ML estimates for known or invented materials (not simulated directly):

We ran ML-DD-RSH-CAM on the point defect V_O in Cd₂OS (space group I-42d, #122) (remark: further charges may be stable) and found that its (+/0) donor level above the valence band is 1.56 eV.

We ran ML-r2SCAN meta-GGA on Hf₂CN (space group P4/mmm, #123) (remark: without LO-TO splitting) and found that its highest phonon wavenumber at q = 0 (without LO–TO splitting) is 608 cm⁻¹.

We ran ML-r2SCAN meta-GGA on Sc₂Ag₂GeSe₃S₃ (space group Cc, #9) (remark: without LO-TO splitting) and found that its highest phonon wavenumber at q = 0 (without LO–TO splitting) is 374 cm⁻¹.

We ran ML-r2SCAN meta-GGA on B₃AsP₂ (space group Imm2, #44) and found that its compression modulus is 162 GPa.